Crystal	Space group	System	Method	Remark	Result
Nb2Zn6In3PN12	Pmn21	-	ML-r2SCAN	-	effective mass of a hole (m*_h) 1.73 m_0
a-Si22.38Al12.43La0.71O64.48	-	-	ML-r2SCAN	a learned potential made the glass	E_form -2.99 eV/atom
Ba5NpZn4O4F12	P63/mmc	-	ML-r2SCAN+U	-	G 35.9 GPa
O3RbW	Fd-3m, No. 227	(211) facet	ML-r2SCAN	-	workfunction 2.95 eV
Mg4O10Zr3	I4/mmm, No. 139	-	ML-r2SCAN	-	ε_∞ 3.76
ScAu4Pt	Cmmm	(010) surface	ML-r2SCAN	-	workfunction 4.81 eV
Nb3Ga contact on GaAs(100)	-	-	ML-r2SCAN with HSE06 band edges	this method failed a lab check	Schottky barrier height for electrons 0.61 eV
PtSn4 on GaN(10-10)	-	-	ML-r2SCAN with HSE06 band edges	this method failed a lab check	Schottky barrier height for electrons 1.08 eV
stack with a mixed oxide of lithium (75%) and tellurium (25%) between amorphous SiO2 and amorphous HfO2	-	-	ML-r2SCAN	a learned potential made the glass; this method failed a lab check; the HfO2 is largely crystalline	ΔVt -0.940 V
Cs2NpPd2Te4	C2/m, No. 12	-	ML-r2SCAN+rVV10	-	estimated E_gap 0.00 eV
Ga2GeSi2Te3	Fmm2, No. 42	-	ML-HSE06	-	estimated E_gap 0.69 eV
CoNiSb2YZr	R3m, No. 160	-	ML-r2SCAN	-	average electron effective mass 1.61 m_0
Ba6OSi2	P21/c, No. 14	-	ML-r2SCAN	-	ε_∞ 14.5
Mn4PdRhAlGe	Pmm2	-	ML-r2SCAN	-	heat of formation -0.41 eV/atom
CeS3Yb	Cmcm, No. 63	-	ML-PBEsol	-	estimated E_gap 0.00 eV
KPaBr6	C2/m	-	ML-r2SCAN+rVV10	-	effective mass of a hole (m*_h) 2.33 m_0